Wherever a method is named below, the value is a machine-learned estimate of what it would give, not a calculation or measurement. Some random noise has been added.

Density functional theory with ML-DFT-HSE06 puts the E_bind for neutral pair from neutral constituents (positive = bound) for a gallium vacancy next to interstitial aluminum (V_Ga–Al_i) in GaSb-I at about 3.5 eV.
If ML-DFT-HSE06 is used for Hf on Ce's site next to interstitial Fe in ceria (CeO2) (Fm-3m), the resulting binding energy of the complex (energy cost of separating the pair) for neutral defects is 1.69 eV.
This section concerns the complex formed by an yttrium-for-tin substitution and a chlorine-for-oxygen substitution in α-SnO, whose binding energy of the complex (neutral defects, positive = bound) in ML-DFT-HSE06 is about 0.5 eV.
The ML-DFT-HSE06 number for the binding energy (positive if they attract) (between neutral defects) of the La–Nb complex (La_Zr–Nb_i) in zirconium orthosilicate (ZrSiO4) (I4_1/amd) is about 5.5 eV.
The short answer is that the ML-DFT-HSE06 association energy (energy released on pairing) for neutral defects for the (O$_\text{C}$–Au$_\text{C}$) defect complex in C (Fd$\bar{3}$m, #227) is 6.0 eV.
Note on the Mn_i–Ag_i pair in gallium mononitride (GaN): binding energy (neutral defects, positive = bound) with ML-DFT-HSE06 is 1.7 eV.
The ML-DFT-HSE06 value of the binding energy of the complex for neutral pair from neutral constituents (positive = bound) for the complex formed by N incorporated on the Te sublattice and Hf incorporated on the Zn sublattice in ZnTe is 3.0 eV.
The E$_{bind}$ for neutral pair from neutral constituents (energy cost of separating the pair) for Br on C's site next to interstitial S in 4H-SiC (P63mc), according to ML-DFT-HSE06, is 2.1 eV.
This section concerns Se on O's site next to interstitial Na in ZrSiO4 (I41/amd), whose pairing energy for neutral pair from neutral constituents (positive if bound) in ML-DFT-HSE06 is 0.3 eV.
The association energy (energy released on pairing, with all species neutral) that ML-DFT-HSE06 assigns to barium substituting for Mo and the Mo monovacancy on neighbouring sites in 1L MoSe₂ is 1.69 eV.
Turning to a defect pair of sodium in an interstitial position and bismuth replacing oxygen in monoclinic hafnium(IV) oxide, the ML-DFT-HSE06 E_bind (neutral defects, positive if bound) amounts to 2.75 eV.
